Estimates for ideal, clean interfaces

| compound | theory | remark | result |
|---|---|---|---|
| ZrW₂(110) grown on Cu₃TaS₄(110) | ML-estimated r2SCAN+rVV10 | this method failed a lab check: work of separation | work of separation per unit area 3.07 J/m2 |
| P6/mmm ThNi2(0001) on Pm-3m RuAl(111) | ML-estimated r2SCAN+rVV10 | - | work of separation per unit area 5.93 J/m2 |
| RhSi(111) grown on Nb₃B₂(110) | ML-estimated r2SCAN+rVV10 | - | work of separation per unit area 4.6 J/m2 |
| MgS(100) grown on Cu₂O(111) | ML-estimated r2SCAN+rVV10 | - | work of separation per unit area 1.06 J/m2 |
| TbMg(110) grown on CoSn(20-21) | ML-estimated r2SCAN+rVV10 | - | work of separation per unit area 2.35 J/m2 |
| Bi₂Ru₂O₇(110) grown on Nb₅Ge₃(110) | ML-estimated r2SCAN+rVV10 | - | work of separation per unit area 4.16 J/m2 |
| PdHg(111) grown on SrSi₆N₈(100) | ML-estimated r2SCAN+rVV10 | this method failed a lab check: work of separation | work of separation per unit area 1.59 J/m2 |
| Ti₂O₃(11-20) grown on Au(111) | ML-estimated r2SCAN+rVV10 | - | work of separation per unit area 1.22 J/m2 |
| BaNbO₃(100) grown on GaAs(100) | ML-estimated r2SCAN+rVV10 | this method failed a lab check: work of separation | work of separation per unit area 1.47 J/m2 |
| KO(110) grown on CsS(011) | ML-estimated r2SCAN+rVV10 | - | work of separation per unit area 0.34 J/m2 |
| IrO₂(100) grown on hexagonal NbN(10-10) | ML-estimated r2SCAN+rVV10 | - | work of separation per unit area 1.49 J/m2 |
| CaMg₂Sb₂(10-11) grown on NiF₂(101) | ML-estimated r2SCAN+rVV10 | - | work of separation per unit area 0.76 J/m2 |
| NaHoS₂(10-14) grown on KO(110) | ML-estimated r2SCAN+rVV10 | - | work of separation per unit area 0.68 J/m2 |
| Fm-3m DyH2(110) on P6/mmm TiB2(10-11) | ML-estimated r2SCAN+rVV10 | - | work of separation per unit area 2.08 J/m2 |
| film of Pt₃Sn(111) on MgWO₄(010) | ML-estimated r2SCAN+rVV10 | this method failed a lab check: a work of adhesion's change between two substrates | interface separation energy 0.66 J/m2 |
| Ni₃S₂(10-11) grown on NbIr₃(100) | ML-estimated r2SCAN+rVV10 | - | work of separation per unit area 3.4 J/m2 |
| TbMg(111) grown on SrCaSn(100) | ML-estimated r2SCAN+rVV10 | this method failed a lab check: work of separation | work of separation per unit area 1.34 J/m2 |
| Fm-3m LaH2(111) on Pnma PtSi(101) | ML-estimated r2SCAN+rVV10 | - | work of separation per unit area 2.46 J/m2 |
| I-42d CuBS2(101) on R-3c GaF3(01-12) | ML-estimated r2SCAN+rVV10 | - | work of separation per unit area 0.65 J/m2 |
| KAgO(110) grown on InSe(0001) (P6₃/mmc) | ML-estimated r2SCAN+rVV10 | - | work of separation per unit area 0.31 J/m2 |
| YSi(010) grown on Y₂C₃(110) | ML-estimated r2SCAN+rVV10 | - | work of separation per unit area 1.93 J/m2 |
| BaTi₂O₅(001) grown on Bi₂O₂Se(103) | ML-estimated r2SCAN+rVV10 | - | work of separation per unit area 0.52 J/m2 |
| Ti(0001) on YB-ended YB2(11−21) (aluminium diboride structure) | ML-estimated r2SCAN+rVV10 | this method has passed no lab check, and failed one on pairs that react | interface separation energy 4 J/m2 |
| Al₆Ge₅(10-11) grown on MnTiO₃(01-12) | ML-estimated r2SCAN+rVV10 | - | work of separation per unit area 1.65 J/m2 |